Machine-learning estimates, not calculations

Calculations on Ba on the Al site paired with a Br_N substitution in wurtzite AlN with estimated HSE06 yield a E_B (neutral) of 3.85 eV.
With surrogate HSE06, we obtain for the Hf_Ti-Cr_i complex in rutile TiO2 (remark: shallow levels aren't counted) a ε(+4/+3) referenced to the valence band edge of 0.19 eV.
Calculations on vacancy-mediated C_O (V_O partner) in charge state +2 in La2O3 (hexagonal) with ML-r2SCAN yield a long-range migration barrier of 1.19 eV.
With surrogate HSE06, we obtain for substitutional Ge on the Hf sublattice next to a V_Zr vacancy in Hf0.5Zr0.5O2 in hafnia's polar orthorhombic form, with Hf and Zr in alternate (001) planes a fixed-charge binding energy (q = -6) of -0.7 eV.
Calculations on a nearest-neighbor pair of a Na atom at an interstitial site and a Mn interstitial in alpha-Al2O3 with estimated HSE06 yield a pair binding energy at total charge +4 of -0.86 eV.
With ML-estimated r2SCAN, we obtain for interstitial Cr diffusion in HfO2 (P21/c) (monoclinic, charge +2) a diffusion barrier of 2.91 eV.
Calculations on the Cu_Mg-V_O pair in MgO (Fm-3m) with ML-predicted HSE06 (remark: shallow levels aren't counted) yield a +2/+1 thermodynamic level below the CBM of 4.38 eV.
With ML-HSE06, we obtain for fluorine in place of one oxygen atom next to a cobalt atom at an interstitial site in zincite (ZnO) a neutral complex dissociation energy of -0.55 eV.